Machine-learning estimates, not calculations

F-43m ZnTe(100) on I4/mmm Sr2TiO4(001); ML-r2SCAN+rVV10; ideal work of separation (W_sep): 0.68 J/m2
TiSi2 (001) (C49 structure) covered by Be (0001); ML-r2SCAN+rVV10 (remark: this method has passed no lab check, and failed one on pairs that react); separation work: 2.42 J/m2
Pm-3m ScPt3(100) on P63/mmc Lu(0001); ML-r2SCAN+rVV10; ideal work of separation (W_sep): 5.14 J/m2
Na2O (111) (antifluorite type) covered by NiAl (110); ML-r2SCAN+rVV10 (remark: this method failed a lab check: a work of adhesion's change between two substrates); separation work: 0.6 J/m2
ZrN (001) (rock salt type) covered by Al (111); ML-r2SCAN+rVV10 (remark: this method has passed no lab check, and failed one on pairs that react); separation work: 1.82 J/m2
Zr3O (0001) on a Pd2Si (11-21) substrate; ML-r2SCAN+rVV10; ideal work of separation (W_sep): 3.93 J/m2
Ir (111) on a TaB (111) substrate; ML-r2SCAN+rVV10; ideal work of separation (W_sep): 5.42 J/m2
Pnma PtSi(101) on P4/mmm TaRu(101); ML-r2SCAN+rVV10; ideal work of separation (W_sep): 3.73 J/m2
Pd (100) on a SnF3 (100) substrate; ML-r2SCAN+rVV10 (remark: this method failed a lab check: work of separation); ideal work of separation (W_sep): 0.63 J/m2
LuPd (100) on a Sr3Ti2O7 (001) substrate; ML-r2SCAN+rVV10 (remark: this method failed a lab check: work of separation); ideal work of separation (W_sep): 1.81 J/m2
Li (100) on a NaBr (100) substrate; ML-r2SCAN+rVV10 (remark: this method failed a lab check: work of separation); ideal work of separation (W_sep): 0.29 J/m2
TmAu (111) on a HoTe (100) substrate; ML-r2SCAN+rVV10; ideal work of separation (W_sep): 1.54 J/m2